Estimated by a model fitted to DFT

ML-hybrid DFT (HSE06) gives C on the O site paired with a vacancy on the Ga sublattice in beta-Ga$_{2}$O$_{3}$ [#12] a binding energy E$_{b}$ (energy released on pairing) for Fermi level at the host's own trapped hole's level of 6.51 eV.
estimated hybrid DFT (HSE06) predicts that Cr at an interstitial site paired with H at an interstitial site in diamond (C) has a binding energy E$_{b}$ (energy released on pairing) for (Cr$_{i}$-H$_{i}$)$^{1+}$ from Cr$_{i}^{1+}$ + H$_{i}^{0}$ of 2.9 eV.
ML-estimated hybrid DFT (HSE06) gives Y on the Hf site paired with the Hf self-interstitial in m-HfO$_{2}$ a binding energy E$_{b}$ (energy released on pairing) for (Y$_{Hf}$-Hf$_{i}$)$^{1+}$ from Y$_{Hf}^{1-}$ + Hf$_{i}^{2+}$ of 0.79 eV.
ML-estimated hybrid DFT (HSE06) predicts that Na on the Zr site paired with a vacancy on the O sublattice in monoclinic ZrO$_{2}$ [#14] has a binding energy E$_{b}$ (energy released on pairing) for (Na$_{Zr}$-V$_{O}$)$^{1-}$ from Na$_{Zr}^{3-}$ + V$_{O}^{2+}$ of 2.13 eV.
ML-predicted hybrid DFT (HSE06) gives P on the Sc site paired with the Sc self-interstitial in cubic Sc$_{2}$O$_{3}$ a binding energy E$_{b}$ (energy released on pairing) for (P$_{Sc}$-Sc$_{i}$)$^{5+}$ from P$_{Sc}^{2+}$ + Sc$_{i}^{3+}$ of -0.53 eV.
ML-estimated hybrid DFT (HSE06) predicts that F on the O site paired with Na on the Ti site in anatase TiO$_{2}$ [#141] has a binding energy E$_{b}$ (energy released on pairing) for (F$_{O}$-Na$_{Ti}$)$^{1+}$ from F$_{O}^{1+}$ + Na$_{Ti}^{0}$ of 0.48 eV.
estimated hybrid DFT (HSE06) predicts that As on the Si site paired with H on the Si site in 4H-SiC has a binding energy E$_{b}$ (energy released on pairing) for Fermi level at the conduction band minimum of 1.47 eV.
ML-estimated hybrid DFT (HSE06) gives Na on Zr's site next to Ti on Hf's site in HfZrO4 [Pc] (an ordered alloy) a binding energy E$_{b}$ (energy released on pairing) for Fermi level at the host's own trapped hole's level of 0.25 eV.
ML-hybrid DFT (HSE06) gives Zr on the Si site paired with N at an interstitial site in quartz (SiO$_{2}$) [#154] a binding energy E$_{b}$ (energy released on pairing) for (Zr$_{Si}$-N$_{i}$)$^{0}$ from Zr$_{Si}^{0}$ + N$_{i}^{0}$ of 0.42 eV.
estimated hybrid DFT (HSE06) predicts that Ga on the Zn site paired with Lu on the Zn site in zinc blende ZnSe [#216] has a binding energy E$_{b}$ (energy released on pairing) for (Ga$_{Zn}$-Lu$_{Zn}$)$^{0}$ from Ga$_{Zn}^{1-}$ + Lu$_{Zn}^{1+}$ of 0.5 eV.
surrogate hybrid DFT (HSE06) gives P on the In site paired with Sr on the In site in InGaZnO$_{4}$ [#10] (an ordered alloy) a binding energy E$_{b}$ (energy released on pairing) for Fermi level in the middle of the gap of 1.05 eV.
ML-predicted hybrid DFT (HSE06) gives C on the Al site paired with Cu at an interstitial site in α-Al$_{2}$O$_{3}$ a binding energy E$_{b}$ (energy released on pairing) for (C$_{Al}$-Cu$_{i}$)$^{3+}$ from C$_{Al}^{1+}$ + Cu$_{i}^{2+}$ of 0.57 eV.
ML-hybrid DFT (HSE06) gives Mg on the Si site paired with Nb on the Si site in Si$_{2}$N$_{2}$O [#36] a binding energy E$_{b}$ (energy released on pairing) for neutral pair from neutral constituents of 3.3 eV.
surrogate hybrid DFT (HSE06) predicts that Re on the Ga site paired with a vacancy on the N sublattice in wurtzite GaN [#186] has a binding energy E$_{b}$ (energy released on pairing) for (Re$_{Ga}$-V$_{N}$)$^{2+}$ from Re$_{Ga}^{1+}$ + V$_{N}^{1+}$ of 0.18 eV.
ML-hybrid DFT (HSE06) gives Ca on the Ge site paired with Y on the Ge site in rutile GeO$_{2}$ [#136] a binding energy E$_{b}$ (energy released on pairing) for (Ca$_{Ge}$-Y$_{Ge}$)$^{1+}$ from Ca$_{Ge}^{1+}$ + Y$_{Ge}^{0}$ of 1.23 eV.
ML-predicted hybrid DFT (HSE06) gives Fe on La's site next to interstitial Cr in hexagonal La2O3 [P-3m1] a binding energy E$_{b}$ (energy released on pairing) for (Fe$_{La}$-Cr$_{i}$)$^{2-}$ from Fe$_{La}^{2-}$ + Cr$_{i}^{0}$ of 1.28 eV.
ML-estimated hybrid DFT (HSE06) predicts that Mg on In's site next to interstitial In in bixbyite In2O3 [Ia-3] has a binding energy E$_{b}$ (energy released on pairing) for neutral pair from neutral constituents of 4.19 eV.
ML-predicted hybrid DFT (HSE06) gives S on As's site next to interstitial Al in zinc-blende AlAs [F-43m] a binding energy E$_{b}$ (energy released on pairing) for (S$_{As}$-Al$_{i}$)$^{4+}$ from S$_{As}^{1+}$ + Al$_{i}^{3+}$ of -1.61 eV.
estimated hybrid DFT (HSE06) gives Ga on Cu's site next to Nb on Cu's site in Cu2O [Pn-3m] a binding energy E$_{b}$ (energy released on pairing) for neutral pair from neutral constituents of 0.23 eV.
ML-estimated hybrid DFT (HSE06) predicts that Sc on the Zn site paired with Li at an interstitial site in wurtzite ZnO [#186] has a binding energy E$_{b}$ (energy released on pairing) for neutral pair from neutral constituents of -0.5 eV.
estimated hybrid DFT (HSE06) gives an As-on-Ga antisite paired with K at an interstitial site in ZB GaAs a binding energy E$_{b}$ (energy released on pairing) for (As$_{Ga}$-K$_{i}$)$^{1+}$ from As$_{Ga}^{0}$ + K$_{i}^{1+}$ of 0.37 eV.
ML-hybrid DFT (HSE06) predicts that Ge on the Ga site paired with Ge on the Ga site in zinc blende GaSb [#216] has a binding energy E$_{b}$ (energy released on pairing) for Fermi level at the conduction band minimum of -0.21 eV.
surrogate hybrid DFT (HSE06) gives a substitutional S dopant paired with O at an interstitial site in Ge-I a binding energy E$_{b}$ (energy released on pairing) for (S$_{Ge}$-O$_{i}$)$^{0}$ from S$_{Ge}^{0}$ + O$_{i}^{0}$ of 0.62 eV.
ML-hybrid DFT (HSE06) predicts that a substitutional C dopant paired with a substitutional Pd dopant in diamond cubic Si [#227] has a binding energy E$_{b}$ (energy released on pairing) for Fermi level at the conduction band minimum of 0.52 eV.